Estimates from a network trained on simulations for known or invented materials

compound	symmetry	method	remark	result
TaTi2In2Si4Se2	R-3m	ML-r²SCAN	-	reflectance (550 nm) 48 %
Mn3MgFeS8B48	Pm	ML-r²SCAN	-	net magnetic moment 0.00 μB per atom
Rb7SrTa7Au2F50	R-3m	ML-r²SCAN	-	Young's modulus 18 GPa
RhCaGe3	I4mm	ML-r²SCAN	-	resistivity times mean free path 18 ×10⁻¹⁶ Ω m²
Pt(111)–Ta2B(101) interface	-	ML-r2SCAN+rVV10	this method failed a lab check	work of adhesion (at most twice the metal's surface energy) 4.2 J/m²
Ni2O3H2	Pmna	ML-r2SCAN+rVV10 shifted to the HSE06 gap	-	refractive index at 589 nm 1.9
LuEu3Ba8Cl4O24	Fm-3m	ML-r²SCAN	-	daylight through a 10 nm film 97 %
Pd2YBa3S9	Immm	ML-r²SCAN	-	states at Fermi level 0.34 per eV per atom
NbTi3Si	Cmcm	ML-PBEsol	-	Young's modulus 157 GPa
CaAlNiP	P4/nmm	ML-r²SCAN	-	interband ε2 (1 eV) 17
MgGe2O5	P-1	ML-r²SCAN	-	strongest infrared line's intensity 781 km/mol
Ca2Si	P-62m	ML-r²SCAN	-	permittivity at 633 nm (ε1) 10